Surrogate-model predictions for known or invented materials (not simulated directly)

## tetragonal Ba1 Ge1 Li2 Se4 (I-42m)
ML-r2SCAN and r2SCAN+rVV10 results
high-frequency dielectric constant ε_∞: 5.29

## triclinic Nb1 O8 Sc1 Si2 (P1)
ML-r2SCAN results
electronic dielectric permittivity ε_el (r2SCAN meta-GGA): 3.85

## monoclinic Ag1 Al3 As2 Te2 (C2)
ML-r2SCAN results
high-frequency dielectric constant ε_∞: 8.3

## monoclinic La1 O7 Sc1 Si2 (C2)
ML-HSE06 results
high-frequency dielectric constant ε_∞: 3.14

## orthorhombic Al1 Ga1 O5 Ti1 (Cmc2_1)
ML-r2SCAN+U and HSE06 results
high-frequency dielectric constant ε_∞: 3.85

## rhombohedral Ba3 O9 Y4 (R3)
ML-r2SCAN results
electronic dielectric permittivity ε_el (r2SCAN meta-GGA): 3.91

## Mn13Al3Cr2B3O28 (P3)
ML-r2SCAN+U and HSE06 results
high-frequency dielectric constant ε_∞: 3.78

## orthorhombic Be3 Cd2 S1 Se4 (Cmc2_1)
ML-r2SCAN results
electronic dielectric permittivity ε_el (r2SCAN meta-GGA): 5.80

## orthorhombic ordered Na0.5Li1.5AmO3 (Cmmm)
ML-HSE06, on the structure from r2SCAN+U results
high-frequency dielectric constant ε_∞: 4.08

## tetragonal LiSbF4 (lithium tetrafluoroantimonate) (I4_1/a)
ML-HSE06 results
high-frequency dielectric constant ε_∞: 2.61

## Lu2ZrO5 (C2/c)
ML-r2SCAN results
high-frequency dielectric constant ε_∞: 4.10

## TmAlTiO5 (Cmc21)
ML-r2SCAN+U and HSE06 results
high-frequency dielectric constant ε_∞: 3.87

## BaMgFe3SeO8 (Pbam)
ML-HSE06, on the structure from r2SCAN results
high-frequency dielectric constant ε_∞: 4.04

## monoclinic Cd3(PO4)2 (cadmium orthophosphate) (C2)
ML-r2SCAN results
electronic dielectric permittivity ε_el (r2SCAN meta-GGA): 3.17

## orthorhombic Bi2 Cs2 Ga1 Li1 (Ibam)
ML-r2SCAN and r2SCAN+rVV10 results
high-frequency dielectric constant ε_∞: 9.4

## monoclinic C1 Ni1 S6 Sc2 (P2_1/c)
ML-HSE06 results
high-frequency dielectric constant ε_∞: 7.46

## BaH2SiO2F4 (Pmn21)
ML-r2SCAN results
high-frequency dielectric constant ε_∞: 2.24

## monoclinic Ba4 Mg4 O11 (Pm)
ML-r2SCAN results
high-frequency dielectric constant ε_∞: 3.50

## tetragonal Au1 Li2 O4 Y1 (I4/mcm)
ML-HSE06 results
high-frequency dielectric constant ε_∞: 4.41

## MgSb2 (Pa-3)
ML-HSE06 results
high-frequency dielectric constant ε_∞: 13.4

## rhombohedral Ca1 O6 Sn1 Ti2 (R3)
ML-HSE06 results
high-frequency dielectric constant ε_∞: 5.21

## Ca4ZnTe5 (I4/m)
ML-r2SCAN results
electronic dielectric permittivity ε_el (r2SCAN meta-GGA): 7.21

## K2CdV2O6F2 (Pm)
ML-HSE06 results
high-frequency dielectric constant ε_∞: 3.03

## triclinic C20H15I2NO (P-1)
ML-HSE06 results
high-frequency dielectric constant ε_∞: 3.26